Machine-learning estimates, not calculations

- hexagonal Nb5N6(10-10)/fcc Rh(100) junction: estimated r2SCAN+rVV10 work of separation 4.67 J/m²
- hexagonal Zr5Si3(0001)/orthorhombic YCuS2(001) junction: estimated r2SCAN+rVV10 (remark: this method failed a lab check: work of separation) work of separation 1.64 J/m²
- Pd(001) on PdSi(011) (MnP structure): estimated r2SCAN+rVV10 (remark: this method has passed no lab check, and failed one on pairs that react) work of separation 3.9 J/m²
- orthorhombic Fe3Al2Si4(010)/fcc Al(111) junction: estimated r2SCAN+rVV10 work of separation 2.37 J/m²
- monoclinic TaS3(10-2)/hexagonal TiSe(10-10) junction: estimated r2SCAN+rVV10 work of separation 0.88 J/m²
- marcasite-type NiSb2(010)/rhombohedral LaAlO3(11-20) junction: estimated r2SCAN+rVV10 (remark: this method failed a lab check: work of separation) work of separation 0.83 J/m²
- P-3m1 Ag2F(01-11) on P213 FeSi(100): estimated r2SCAN+rVV10 (remark: this method failed a lab check: work of separation) work of separation 2.13 J/m²
- hexagonal AlN(0001)A/rhombohedral RbHoO2(0001) junction: estimated r2SCAN+rVV10 work of separation 0.53 J/m²